Output of a DFT surrogate for materials that may not exist (not first-principles results).

| Formula | Method | Remark | Valence-band edge of the first layer above that of the second layer [eV] |
|---|---|---|---|
| junction between In0.1875Ga0.8125As0.1875Sb0.8125 and In0.1875Ga0.8125P0.5Sb0.5, coherently strained to (001)-oriented InP | ML-HSE06 + spin-orbit coupling | this method failed a lab check | 0.50 |
| ZnSe/In0.4375Ga0.5625P on GaAs(110) | ML-HSE06 + spin-orbit coupling | this method failed a lab check | -0.47 |
| junction between GaP and InP, coherently strained to (001)-oriented InP | ML-HSE06 + spin-orbit coupling | this method failed a lab check | 0.40 |
| junction between Si0.75Ge0.125Sn0.125 and Si1−xGex (x = 0.875), coherently strained to (001)-oriented GaAs | ML-HSE06 + spin-orbit coupling | this method failed a lab check | -0.29 |
| In0.0625Al0.25Ga0.6875As/GaP on GaAs(001) | ML-HSE06 + spin-orbit coupling | this method failed a lab check | 0.17 |
| In0.75Al0.25P0.75Sb0.25/Al0.875Ga0.125As0.625Sb0.375 on InP(001) | ML-HSE06 + spin-orbit coupling | this method failed a lab check | 0.01 |
| junction between AlN and Mg0.1875Cd0.125Zn0.6875O, coherently strained to (10−10)-oriented GaN | ML-HSE06 + spin-orbit coupling | this method failed a lab check | -0.50 |
| Al0.8125Ga0.1875P/Si0.65625Ge0.34375 on Si(001) | ML-HSE06 + spin-orbit coupling | this method failed a lab check | -0.97 |
| junction between GaSb and InxGa1−xSb (x = 0.875), coherently strained to (001)-oriented CdTe | ML-HSE06 + spin-orbit coupling | this method failed a lab check | 0.15 |
| junction between In0.25Al0.375Ga0.375As and GaAs, coherently strained to (001)-oriented AlAs | ML-HSE06 + spin-orbit coupling | this method failed a lab check | -0.13 |
| junction between In0.1875Ga0.8125As0.625Sb0.375 and InxAl1−xP (x = 0.1875), coherently strained to (001)-oriented In0.25Ga0.75As | ML-HSE06 + spin-orbit coupling | this method failed a lab check | 1.23 |
| junction between In0.1875Al0.125Ga0.6875As and AlAs, coherently strained to (110)-oriented Ge | ML-HSE06 + spin-orbit coupling | this method failed a lab check | 0.61 |